Machine-learning estimates, not calculations

Task: estimate the surrogate HSE06 result for Be on Ga's site next to interstitial vanadium (V, which isn't a vacancy) in zinc-blende GaAs [F-43m].
Answer: complex binding energy (> 0 is attractive) for Be(Ga)^-1 + vanadium(i)^+2 -> (Be(Ga)–vanadium(i))^+1 0.85 eV

Task: estimate the ML-predicted HSE06 result for B on Hf's site next to Sc on Hf's site in monoclinic HfO2 [P21/c].
Answer: complex binding energy (> 0 is attractive) for neutral pair from neutral constituents 1.1 eV

Q: What does surrogate HSE06 give for a complex of a Cl substitutional on Te and the K interstitial in zinc telluride (ZnTe) [F-43m]?
A: The complex binding energy (> 0 is attractive) for Cl(Te)^+1 + K(i)^+1 -> (Cl(Te)–K(i))^+2 is -0.14 eV.

Task: estimate the surrogate HSE06 result for a complex of an In substitutional on Ga and a N substitutional on P in 3C-gallium(III) phosphide.
Answer: complex binding energy (> 0 is attractive) for E_F = E_v + E_g/2 0.25 eV

Q: What does ML-predicted HSE06 give for Be on In's site next to Fe on In's site in bixbyite In2O3 [Ia-3] (remark: shallow levels aren't counted)?
A: The (+1/0) charge transition level above the VBM is 0.92 eV.

Q: What does surrogate HSE06 give for B on C's site next to Fe on Si's site in 4H-SiC [P63mc] (remark: shallow levels aren't counted)?
A: The (0/-1) charge transition level below the CBM is 1.87 eV.

Q: What does ML-predicted HSE06 give for a complex of an As substitutional on P and an In vacancy defect in zinc-blende indium(III) phosphide [F-43m]?
A: The complex binding energy (> 0 is attractive) for neutral pair from neutral constituents is 0.6 eV.

Task: estimate the ML-predicted HSE06 result for a complex of a C substitutional on Al and a Li substitutional on Al in α-aluminium oxide [R-3c].
Answer: complex binding energy (> 0 is attractive) for C(Al)^+1 + Li(Al)^-1 -> (C(Al)–Li(Al))^0 1.65 eV

Task: estimate the ML-HSE06 result for a complex of a Ge substitutional on Zn and a Hf substitutional on Zn in zinc-blende ZnSe [F-43m].
Answer: complex binding energy (> 0 is attractive) for n-type limit, E_F = E_c 0.43 eV

Task: estimate the surrogate HSE06 result for Mg on Zn's site next to interstitial O in InGaZnO4 [P2/m] (an ordered alloy) (remark: shallow levels aren't counted).
Answer: (0/-2) charge transition level above the VBM 2.69 eV

Task: estimate the ML-predicted HSE06 result for Ba on Sn's site next to Sn on O's site in alpha-SnO [P4/nmm] (remark: shallow levels aren't counted).
Answer: (+5/+4) charge transition level above the VBM 0.1 eV

Q: What does ML-predicted HSE06 give for a complex of a B substitutional on Al and a Na substitutional on La in rhombohedral lanthanum aluminum oxide [R-3c]?
A: The complex binding energy (> 0 is attractive) for B(Al)^+1 + Na(La)^0 -> (B(Al)–Na(La))^+1 is 0.79 eV.

Q: What does ML-predicted HSE06 give for Ge on B's site next to Mg on B's site in h-BN [P63/mmc] (remark: shallow levels aren't counted)?
A: The (0/-1) charge transition level above the VBM is 4.14 eV.

Q: What does ML-estimated HSE06 give for Hf on Zn's site next to S on O's site in wurtzite ZnO [P63mc]?
A: The complex binding energy (> 0 is attractive) for p-type limit, E_F = E_v is -0.41 eV.

Q: What does ML-HSE06 give for Sn on Ga's site next to interstitial Cu in β-Ga2O3 [C2/m] (remark: shallow levels aren't counted)?
A: The (+2/0) charge transition level above the VBM is 3.58 eV.

Q: What does surrogate HSE06 give for a complex of a Sb substitutional on Zr and a Zr vacancy defect in HZO (HfZrO4) [Pc] (ordered alloy) (remark: shallow levels aren't counted)?
A: The (+1/0) charge transition level above the VBM is 1.43 eV.

Q: What does ML-estimated HSE06 give for a complex of a Ba substitutional on Zr and a Ta substitutional on Zr in m-zirconium oxide?
A: The complex binding energy (> 0 is attractive) for Fermi level at the host's own trapped hole's level is -0.1 eV.

Task: estimate the ML-HSE06 result for a complex of a Cl substitutional on Sb and a Re substitutional on Ga in gallium antimonide-I (remark: shallow levels aren't counted).
Answer: (+1/0) charge transition level above the VBM 0.4 eV

Q: What does ML-predicted HSE06 give for a complex of the Li interstitial and the Li interstitial in diamond cubic silicon?
A: The complex binding energy (> 0 is attractive) for p-type limit, E_F = E_v is -0.39 eV.

Task: estimate the ML-HSE06 result for a complex of the H interstitial and the Mn interstitial in wurtzite aluminum nitride [P6_3mc] (remark: shallow levels aren't counted).
Answer: (+3/+2) charge transition level above the VBM 1.09 eV

Task: estimate the ML-estimated HSE06 result for a complex of a Cl substitutional on O and a W substitutional on Ge in hexagonal germanium oxide (remark: shallow levels aren't counted).
Answer: (+1/0) charge transition level above the VBM 5.03 eV

Q: What does surrogate HSE06 give for a complex of Ta on a lattice site and Zn on a lattice site in diamond-cubic germanium?
A: The complex binding energy (> 0 is attractive) for Ta(Ge)^+1 + Zn(Ge)^-2 -> (Ta(Ge)–Zn(Ge))^-1 is 0.8 eV.

Q: What does estimated HSE06 give for a complex of a Se substitutional on O and the Co interstitial in ceria (cerium(IV) oxide) [Fm-3m]?
A: The complex binding energy (> 0 is attractive) for Se(O)^0 + Co(i)^+2 -> (Se(O)–Co(i))^+2 is 0.4 eV.

Task: estimate the surrogate HSE06 result for P on Si's site next to interstitial Li in Si2N2O [Cmc21] (remark: shallow levels aren't counted).
Answer: (+2/0) charge transition level below the CBM 3.3 eV